Wherever a method is named below, the value is a machine-learned estimate of what it would give, not a calculation or measurement. Some random noise has been added.

For the Ca_Si substitutional defect with the N interstitial as its nearest neighbour in Si (Fd-3m) (remark: all defects neutral), the ML-HSE06 binding energy is about 2.2 eV.
This section concerns a monovacancy with one Si substituted in its first shell in germanium with the Ta interstitial attached (remark: all defects neutral), whose interstitial trapping energy in ML-HSE06 is 3.49 eV.
Checked the ML-HSE06 binding energy (energy released when two neutral defects form a neutral pair) for substitutional Nb on the Ge site adjacent to Hf on a host lattice site in Ge (Fd-3m) and got 1.9 eV.
We consider Si with the S-on-Si substitution sitting right next to La at a site normally held by Si, for which the ML-HSE06 pair binding energy (neutral charge states, negative if unbound) is 2.7 eV.
The predicted binding energy (neutral pair relative to its separate neutral parts, positive if bound) for an extra Ru atom between lattice sites directly beside Ba on the Ge sublattice in Ge, using ML-HSE06, is 2.7 eV.
Using ML-HSE06, we find that the defect-pair binding energy for substitutional Ga as a nearest neighbour of substitutional Al in Si (remark: all defects neutral) is 0.1 eV.
The entry for a single Zr atom replacing Ge with Cu occupying one Si site as its nearest neighbour in SiGe records the ML-HSE06 complex binding energy (sum of the two neutral formation energies minus that of the neutral pair) as 1.5 eV.
